Estimates, from a fitted model

ML-estimated band gap [eV]:
BiTi2CsSe6: 0.72
Ba1.2Ca0.8ZnMoO6: 2.79
Se0.2SnTe0.8: 0.21
GaInTe2Se: 1.33
La2P2IO9: 5.23
La0.9Y0.1YbS3: 1.79
Cs3Au1.04Bi0.96Br9: 1.73
GaAs0.09Sb0.91: 0.65
Sr2ZnCu2Se0.2S1.8O2: 2.57
Gd2SrCO5: 4.80
K0.04Cs0.96Br: 7.03
CuSr0.952O0.9N0.952Cl0.1: 1.46
Tm3Yb4La3O15: 4.19
CoSrO2: 2.09
Ir6In32Se21: 0.92
Ba1.674Ca0.05H2.447Br (P-3m1): 3.11
Si0.09Ge2.91N4 (P31c, no. 159): 3.49
LaTi0.09Si0.91O3: 2.55
Mn3K2Ge2S8: 2.59
Li0.5GeHg0.05Pb1.7S4: 2.04
Ba0.01Zn0.99O: 3.24
Ba3SnSb2Se7.95S0.05: 1.02
Be2Ca2KSbP2: 1.17
Na3PSe3 (P213, no. 198): 2.59
Sn0.29Te0.71Se: 0.84
CeSCl: 2.29
Cu2CdGeO4: 1.54
K0.4Rb0.6I: 5.66
Cu1.9Pt0.1HgI4: 1.79
SnDy2Se5 (Pbam, no. 55): 0.86
PbGa4Ba2Se10: 2.27
Cd0.32Eu0.68O: 1.51